| formula | method | density [g/cm³] |
|---|---|---|
| a-SiO$_{2}$-TiO$_{2}$ (molar ratio 96:4) | an ML model of a learned potential | 2.17 |